melt-quenched amorphous HfSiYBOx (Hf:Si:Y:B = 36:33:25:6)
functional: ML-r²SCAN+rVV10
remark: a learned potential made the glass
per-atom formation energy: -3.45 eV atom⁻¹